# Approximate values from a learned model for possibly hypothetical materials

[ML-r2SCAN] Ca4Cu3Sn (#25): bulk modulus = 39.0 GPa
[ML-RPBE] HfZrCuZn (F-43m), (331) surface: adsorption energy of OH by RPBE = -2.01 eV